Rough figures, taken from calculations and perturbed at random

At the approximate HSE06 level, the Ti-on-Al substitution immediately neighbouring the C-on-O substitution in alpha-Al2O3 in R-3c shows a binding energy for all-neutral constituents of 1.72 eV.

According to approximate HSE06, a Mg_Zn substitution paired with a Mg_Zn substitution in wurtzite ZnO has a binding energy of the complex formed via Mg_Zn(0) + Mg_Zn(0) → Mg_Zn–Mg_Zn(0) of -0.04 eV.

According to approximate HSE06, substitutional Cd on the Ga site and interstitial Ga side by side in wurtzite GaN has a binding energy (positive if they attract) (between neutral defects) of 3.36 eV.

According to approximate HSE06, Ti substituting for Zr paired with a vacant O site in monoclinic ZrO2 has a binding energy, neutral complex from neutral partners of 0.62 eV.

According to approximate HSE06, the 1NN complex of an extra O atom between lattice sites with a single H interstitial in HfZrO4 in Pc (an ordered alloy) has a binding energy (positive if they attract) (H_i(-1) + O_i(-2) → H_i–O_i(-3)) of 0.16 eV.

According to approximate HSE06, C on Si's site next to interstitial Co in silicon has a pair binding energy for a Fermi level at mid-gap of -0.48 eV.

At the approximate HSE06 level, an extra H atom between lattice sites and the H_i defect side by side in polar orthorhombic HfO2 shows a binding energy when E_F lies at the host's own trapped hole's level of 0.01 eV.

At the approximate HSE06 level, the Ge_Si-H_i pair in α-quartz SiO2 in P3221 shows an energy released by the reaction Ge_Si(0) + H_i(-1) → Ge_Si–H_i(-1) of 0.58 eV.

At the approximate HSE06 level, the 1NN complex of the Al-on-Si substitution with interstitial H in 3C-SiC (remark: Al_Si(0) may not be converged) shows a neutral complex dissociation energy of 3.43 eV.